Approximate values from a learned model for real and hypothetical materials (not calculations):

crystal  symmetry  system  method  remark  result
monolayer SnS on NbN(100)  -  -  ML-r2SCAN+rVV10  -  unrelaxed separation energy per unit area 1.6 J/m^2
cubic Ca(111)/α-Ge3N4(10-10) junction  -  -  ML-r2SCAN+rVV10  this method failed a lab check  ideal work of separation (W_sep) 3.5 J/m^2
orthorhombic Ag3O4PdY  Cmce, no. 64  Ag-on-O antisite defect  ML-r2SCAN with HSE06 band edges  further charges may be stable  charge-state transition level (-/0) referenced to the VBM 1.3 eV
non-crystalline Ni51Fe12Zr12B25 (at.%)  -  -  ML-r2SCAN meta-GGA  a learned potential made the glass; the modulus is about 15% above a fully relaxed glass's  Young modulus 148 GPa
glassy (HfO2)0.558(ZnO)0.389(Ta2O5)0.053  -  -  ML-r2SCAN+rVV10  a learned potential made the glass  Young modulus 125 GPa
hexagonal Bi3InLiRu4  P-6m2, no. 187  -  ML-r2SCAN meta-GGA  -  shear modulus 37 GPa
orthorhombic Pb3SnTe4Zr24  Pbam, no. 55  -  ML-r2SCAN meta-GGA  -  Drude plasma energy ħΩ_p 2.3 eV
monolayer WSi2N4 on CoSi2(111)  -  -  ML-r2SCAN+rVV10 with HSE06 band edges  this method failed a lab check  n-type Schottky barrier 1.9 eV